Within ML-r2SCAN+U, iron iridium oxide (Fe7IrO12) in R-3c is found to have a me* of 6.6 mₑ.

NiMn2V3(AsO4)6 in R3 was studied in ML-r2SCAN+U, where its me* equals 16.4 mₑ.

Within ML-r2SCAN+rVV10, F3 H14 N1 O3 Si13 in C2/c is found to have a me* of 2.60 mₑ.

Within ML-r2SCAN+rVV10, cesium indium phosphide (Cs3InP2) in P-1 is found to have a me* of 0.30 mₑ.

Within ML-r2SCAN+rVV10, Er2Ge2H14C14N4O13 in P-1 is found to have a me* of 8.8 mₑ.

silver protactinium chloride (Ag3PaCl8) in C222 was studied in ML-r2SCAN+rVV10, where its me* equals 29 mₑ.

La1 Lu1 O6 Sc2 in R-3 was studied in ML-r2SCAN meta-GGA, where its me* equals 2.58 mₑ.

In2 Se1 Si1 in I-42d was studied in ML-r2SCAN+rVV10, where its me* equals 0.074 mₑ.